Estimated by a model fitted to DFT

estimated r2SCAN+rVV10 run on Ti (10-10)/Ag (100) stack finished: work of separation per unit area = 3.04 J/m^2
estimated r2SCAN+rVV10 run on hexagonal Co (10-10)/Y₂BiO₂ (101) stack finished: work of separation per unit area = 1.68 J/m^2
estimated r2SCAN+rVV10 run on Cmcm NbB(010) on I4/mcm W5Si3(101) finished: work of separation per unit area = 5.23 J/m^2
estimated r2SCAN+rVV10 run on hexagonal C (0001)/TaON (100) stack (remark: this method failed a lab check: work of separation) finished: work of separation per unit area = 0.41 J/m^2
estimated r2SCAN+rVV10 run on NdSe (100)/Y₃Ge₅ (001) stack finished: work of separation per unit area = 1.42 J/m^2
estimated r2SCAN+rVV10 run on Cmcm TiSi2(010) on Pm-3m RuAl(110) finished: work of separation per unit area = 4.4 J/m^2
estimated r2SCAN+rVV10 run on Ir₃Ge₇ (100)/FeNi (001) stack finished: work of separation per unit area = 3.18 J/m^2
estimated r2SCAN+rVV10 run on R3m Sb2TeSe2(0001) on R-3c NdAlO3(0001) finished: work of separation per unit area = 0.33 J/m^2